Estimates from a network trained on simulations for possibly hypothetical materials (not simulated directly)

crystal & symmetry & system & theory & remark & result \\
\hline
Fe$_2$SnTe$_3$Pd$_2$ & P-3m1 & - & ML-PBEsol + SOC & - & phonon-limited resistivity at 300 K 64 μΩ cm \\
ML h-BN supported on Pd(100) & - & - & ML-r2SCAN+rVV10 with HSE06 band edges & this method failed a lab check & electron barrier 2.88 eV \\
Cd$_2$Sn$_2$SbAs$_3$(001) surface & C2 & - & ML-r2SCAN+rVV10 & - & surface energy 0.64 J/m2 \\
YbNiF$_5$ & P2$_1$/c & Yb/Ni site exchange, charge: 0 & ML-r2SCAN+U & - & energy to exchange two nearby atoms 1.35 eV \\
alpha-Cr & - & dilute Mo impurity & ML-r2SCAN & - & heat of solution from its element 0.59 eV \\
Ac$_2$GeMoO$_8$(1-11) surface & P-1 & - & ML-r2SCAN & - & ionization energy 6.46 eV \\
CaPtO$_3$ & Pbca & - & ML-r2SCAN & - & predicted band gap 1.44 eV \\
Ba2C6F3 & P-3m1 & - & ML-r2SCAN & - & plasma frequency 3.52 eV \\
V$_3$H$_{12}$C$_9$N$_3$O$_5$(100) surface & P-1 & - & ML-r2SCAN & - & ionization energy 4.84 eV \\
amorphous Al96Ca4 oxynitride with 12% N & - & - & ML-HSE06 & a learned potential made the glass & predicted gap with tail states 4.33 eV \\
Na4CaU3N8 & R-3m & - & ML-r2SCAN & - & mean electron mass 6.4 m_e \\
Na$_2$Cr$_2$Cu$_2$GeF$_{20}$ & Cm & - & ML-HSE06 & - & predicted band gap 2.50 eV \\
Ti$_3$Cu$_4$ deposited on F-terminated diamond(110) & - & - & ML-r2SCAN & - & interface energy -4.02 J/m² \\
amorphous Ta44Ge2Se54 & - & - & ML-r2SCAN with HSE06's shift & a learned potential made the glass; this method failed a lab check & predicted Tauc gap 2.24 eV \\
Al$_2$Ge$_2$O$_7$ & C2/c & - & ML-HSE06 & - & electronic permittivity 2.90 \\
Ga16Co7Ag7Ir2Ru4 & P1 & (11-1) surface & ML-r2SCAN & - & work function 4.55 eV \\
Sr$_8$Au$_2$Zr & C2/m & - & ML-r2SCAN+rVV10 & - & predicted band gap 0.00 eV \\
Ba3ZnIn3SbO7 & C2/c & (111) surface, from the bulk band edges & ML-HSE06 & - & ionization energy 3.57 eV \\
Ca2In on AlN(0001) & - & - & ML-r2SCAN with HSE06 band edges & this method failed a lab check & electron barrier 2.40 eV \\
amorphous In0.8Nb0.2O1.7 on GaSb & - & - & ML-r2SCAN with hybrid band edges & a learned potential made the glass; this method failed a lab check & electron barrier -0.30 eV \\
Ba$_3$Sn$_3$Si$_2$O$_{13}$ & P-62m & - & ML-r2SCAN & - & mean electron mass 0.42 m_e \\
FeF$_2$(001) (P4$_2$/mnm) on top of BaS$_3$(001) (P-42$_1$m) & - & - & ML-r2SCAN+rVV10 with HSE06 band edges & - & valence offset (film less substrate) 0.26 eV \\
glassy Te–Nb–Ta–O (22.9 at.% Te, 6.1 at.% Nb, 2.9 at.% Ta and 68.2 at.% O) & - & - & ML-r2SCAN+rVV10 & a learned potential made the glass & Young's modulus 55 GPa \\
NaY$_2$S$_3$ & Immm & - & ML-r2SCAN & - & bulk modulus 70 GPa \\
BaSr$_2$As$_2$ & P-3m1 & O-on-As substitution (OAs) & ML-HSE06 & further charges may be stable & transition level above valence band (+1/0) 1.60 eV \\
NbSi$_2$(10-10) (P6$_2$22) on Sc$_2$Si$_2$O$_7$(110) (C2/m) & - & - & ML-r2SCAN+rVV10 with HSE06 band edges & this method failed a lab check & electron barrier 1.41 eV \\
InCrS4 & P21/c & - & ML-r2SCAN & - & shear modulus 37.2 GPa \\
Hf$_3$Sc$_6$Al$_5$V$_2$Ge$_7$(010) surface & Pc & - & ML-r2SCAN+rVV10 & - & surface energy 1.79 J/m2 \\
a-Zn$_{0.8}$Si$_{0.2}$O$_{1.2}$ on a ML WS$_2$ substrate & - & - & ML-r2SCAN with hybrid band edges & a learned potential made the glass; this method failed a lab check & electron barrier 0.66 eV \\
glassy SiAsS (atomic ratio Si:As:S = 9:8:83) & - & - & an ML model of a learned potential & - & density 2.05 g/cm³ \\
C8H8ClNO & Cc & - & ML-r2SCAN+rVV10 & - & mean electron mass 5.3 m_e \\
film of Rh(001) on C49-structured TiSi$_2$(001) & - & - & ML-r2SCAN+rVV10 & this method failed a lab check & work of separation 5.43 J/m² \\